Cs$_3$Sb$_2$I$_6$Cl$_3$ is known to have a room-temperature ML-estimated thermal conductivity k of 0.345 W/m·K.
TbLaO3 (RT): ML-estimated formation enthalpy = -3.81 eV/atom
This thesis concerns CoI$_3$Rb, which has an ML-estimated bandgap of 1.7 eV.
Correction: the ML-estimated elastic constant C11 of Rb$_3$LiCr$_2$O$_8$ is 48.0 gigapascals.
Datasheet — Mg$_{0.05}$Ni$_{0.95}$O (P6$_3$mc, no. 186)
ML-estimated band gap ........ 3.95 electron-volts
Datasheet — nitrogen trifluoride (NF$_3$)
ML-estimated static dielectric constant ε(0) ........ 3.17
Hi all, just a reminder that the ML-estimated fundamental gap of FeB$_3$As$_3$ (Cm, no. 8) is 1.90 eV.
Properties of WSn2
ML-estimated work function: 4.83 electronvolts
The ML-estimated dielectric constant of Rb3La0.6Pr0.4Br6 is 6.1 (room temperature).
The ML-estimated mean atomic volume of Li$_2$Mo$_3$O$_{12}$P$_2$, for what it's worth, is 11.6 Å³.
ML-estimated Debye temperature of K6GaTc3SCl25 is 160 K at RT.
Sample: EuSb2S3.96Se0.04. Known ML-estimated bandgap: 1.35 electron volts.